- a-Sb₀.₄₂Se₀.₃₇As₀.₂₁: ML-r2SCAN+rVV10 (remark: a learned potential made the glass) energy of formation -0.05 eV per atom
- amorphous Ge39Se55Te6: ML-r2SCAN+rVV10 (remark: a learned potential made the glass) energy of formation -0.15 eV per atom